Estimates, from a fitted model

For each compound: ML-estimated zero-frequency dielectric constant; ML-estimated bulk modulus K [GPa]; ML-estimated enthalpy of formation [eV atom⁻¹]; ML-estimated volume per atom [Å³/atom]; ML-estimated Debye θ [K]
Lu<sub>0.3</sub>Al<sub>0.7</sub>TaO<sub>4</sub>: 18.7 210 -3.32 10.9 493
Ca<sub>0.2</sub>Eu<sub>0.8</sub>Al<sub>0.16</sub>Co<sub>0.92</sub>Si<sub>1.92</sub>O<sub>6</sub> (C2/c): 8.7 120 -2.97 11.7 516
CsF<sub>9</sub>Zn<sub>4</sub>: 7.4 61 -2.74 13.8 325
CF<sub>5</sub>NNdO<sub>8</sub>P<sub>2</sub>: 5.2 26 -2.32 14.1 283
AsLaO<sub>6</sub>Sr<sub>2</sub>: 16.7 120 -2.96 14.5 422
Ba<sub>3</sub>In<sub>2</sub>Ni<sub>5</sub>O<sub>11</sub>: 14.8 110 -1.90 13.6 337
Al<sub>0.9</sub>In<sub>0.1</sub>Sb: 12.4 55 -0.24 29 280
MnCoAlO4 (Imma): 10.4 200 -2.39 10.0 612
CuSe<sub>2</sub>Zn (I-42d): 10.9 64 -0.52 21 240
FeO7Sr2YbZn2: 15.7 120 -2.60 13.4 394
Sr<sub>0.2</sub>Ba<sub>0.8</sub>Cl<sub>2</sub>: 7.8 32 -2.93 30 212
Ba<sub>3</sub>Mn<sub>2</sub>O<sub>9</sub>W: 24.7 130 -2.74 13.5 379
BrCa<sub>2</sub>N<sub>3</sub>: 9.7 54 -1.09 17.3 337
KAl3P6O20: 5.8 61 -2.82 12.1 604
Sr2EuPO6: 14.4 120 -3.31 13.6 403
CuSi2(NdO4)2: 9.5 120 -3.12 13.3 440